Estimated by a model fitted to DFT

surrogate HSE06 gives a single Na interstitial and interstitial Cr on neighbouring sites in rutile (TiO2) a binding energy (attraction positive) for Cr_i(+1) + Na_i(+1) → Cr_i–Na_i(+2) of 0.05 eV. estimated HSE06 predicts that Br at a site normally held by O directly beside one F atom in an interstitial position in InGaZnO4 (space group P2/m) (an ordered alloy) has a binding energy for Br_O(+1) + F_i(+1) → Br_O–F_i(+2) of 1.14 eV. ML-predicted HSE06 predicts that Hf in place of one Al atom paired with Ni in place of one Al atom in wurtzite AlN has an energy lowering upon pairing, Hf_Al(0) + Ni_Al(-2) → Hf_Al–Ni_Al(-2) of 0.92 eV. ML-predicted HSE06 gives a single C interstitial immediately neighbouring Se occupying one O site in zircon-type ZrSiO4 a charge-neutral pair binding energy of 0.45 eV. ML-HSE06 predicts that substitutional As on the O site directly beside Sr occupying one Ge site in rutile GeO2 (space group P42/mnm) has an association energy for As_O(+1) + Sr_Ge(0) → As_O–Sr_Ge(+1) of 3.85 eV. ML-estimated HSE06 predicts that a complex of a Hf atom occupying a Si site and Zn on the Si site in beta-Si3N4 has a Fermi-level-dependent binding energy at the valence band's top of 0.41 eV. ML-estimated HSE06 predicts that Al on Mo's site next to interstitial H in 2H-MoS2 (space group P63/mmc) has a binding energy for all-neutral constituents of 1.78 eV. surrogate HSE06 predicts that the Sc_In-Ti_In pair in zinc-blende InP has a binding energy (positive if they attract) (Sc_In(0) + Ti_In(+1) → Sc_In–Ti_In(+1)) of 0.01 eV. surrogate HSE06 predicts that substitutional Te on the Si sublattice next to a H interstitial in 3C-SiC (space group F-43m) has a binding energy (positive if they attract) (Fermi level at the conduction band's bottom) of 1.29 eV. ML-estimated HSE06 gives the 1NN complex of the As-on-O substitution with the H interstitial in HfO2 (space group Pca21) a pair binding energy for a Fermi level at mid-gap of 0.76 eV. ML-estimated HSE06 predicts that a complex of C at a site normally held by Al and an interstitial Na atom at nearest-neighbour separation in sapphire (Al2O3) has an energy released by the reaction C_Al(-3) + Na_i(0) → C_Al–Na_i(-3) of 3.71 eV. ML-HSE06 gives the first-neighbour pair formed by the Y-on-Zn substitution and a single Sr atom replacing Zn in B4 ZnO a binding energy at E_F = the valence band's top of -0.01 eV. ML-predicted HSE06 predicts that the Bi_Ge substitutional defect adjacent to a single O interstitial in Ge-I has a charge-conserving binding energy for Bi_Ge(+1) + O_i(0) → Bi_Ge–O_i(+1) of 0.01 eV. ML-estimated HSE06 gives a nearest-neighbor pair of an extra, interstitial Cu atom and P substituting for Se in 2H-WSe2 a Fermi-level-dependent binding energy at the conduction band's bottom of 0.58 eV. surrogate HSE06 gives S at a site normally held by As adjacent to Zr at a site normally held by Al in zinc-blende AlAs (space group F-43m) a charge-neutral pair binding energy of 1.02 eV. surrogate HSE06 gives Be on In's site next to a vacancy of O in cubic In2O3 a fixed-charge binding energy for Be_In(0) + v_O(+2) → Be_In–v_O(+2) of 1.12 eV. ML-HSE06 predicts that Na replacing a Zr atom paired with a Na atom at an interstitial site in monoclinic ZrO2 has a binding energy (positive if they attract) (Fermi level at the conduction band's bottom) of 1.03 eV. ML-predicted HSE06 gives the Y_Ca-H_i complex in fluorite CaF2 an energy lowering upon pairing, Y_Ca(-1) + H_i(-1) → Y_Ca–H_i(-2) of -0.22 eV. surrogate HSE06 predicts that a nearest-neighbor pair of a C atom at an interstitial site and Cl on the Se site in sphalerite ZnSe has an association energy for Cl_Se(+1) + C_i(0) → Cl_Se–C_i(+1) of 0.44 eV. ML-predicted HSE06 predicts that interstitial Li paired with an extra, interstitial O atom in monoclinic Ga2O3 has a binding energy of the neutral pair of 1.56 eV. estimated HSE06 gives B substituting for N with one Cl atom in place of a host N atom as its nearest neighbour in hexagonal BN a reaction energy gain for B_N(-1) + Cl_N(+1) → B_N–Cl_N(0) of 3.04 eV. ML-HSE06 gives an extra N atom between lattice sites and Li at an interstitial site on neighbouring sites in zinc-blende SiGe (space group F-43m) (an ordered alloy) a binding energy (positive if they attract) (Li_i(+1) + N_i(-1) → Li_i–N_i(0)) of 0.96 eV. surrogate HSE06 predicts that a complex of a Ta_Ga substitution and Ti replacing a Ga atom in ZB GaAs has a binding energy (positive if they attract) (between neutral defects) of 0.2 eV. ML-predicted HSE06 gives Ag on Hf's site next to Ti on Hf's site in HfZrO4 (space group Pc) (an ordered alloy) a defect-pair binding energy for Ag_Hf(+1) + Ti_Hf(+1) → Ag_Hf–Ti_Hf(+2) of 0.26 eV. surrogate HSE06 gives the Ta_La-V_La pair in hexagonal La2O3 (space group P-3m1) an energy lowering upon pairing, Ta_La(+2) + v_La(-1) → Ta_La–v_La(+1) of 0.95 eV. ML-estimated HSE06 predicts that a Ca atom occupying a Si site next to Sc replacing a Si atom in α-quartz SiO2 has a pair binding energy for a Fermi level at the valence band's top of 1.36 eV. estimated HSE06 gives C at a Hf site next to Ga at a Si site in HfSiO4 (space group I41/amd) a fixed-charge binding energy (q = -5) of -0.72 eV. ML-HSE06 predicts that a Na atom at an interstitial site beside a K atom at an interstitial site in diamond has a pair binding energy (K_i(+1) + Na_i(+1) + 2 e⁻ → K_i–Na_i(0)) of 0.62 eV. ML-estimated HSE06 predicts that the Sr_In-V_Ga complex in In0.5Ga0.5As, with In and Ga in alternate (001) planes (the real alloy is mostly random) has a pair binding energy for a Fermi level at the valence band's top of 0.55 eV. ML-predicted HSE06 predicts that a single B vacancy in the first coordination shell of Lu occupying one B site in zinc-blende BAs has a binding energy at E_F = the valence band's top of 1.07 eV. estimated HSE06 predicts that a complex of Mo on the Ga site and a Fe_i interstitial in wurtzite GaN has a binding energy for Mo_Ga(0) + Fe_i(+1) → Mo_Ga–Fe_i(+1) of 0.79 eV. estimated HSE06 predicts that a nearest-neighbor pair of C in place of one W atom and B at a W site in bulk 2H-WS2 has a binding energy, neutral complex from neutral partners of 0.51 eV.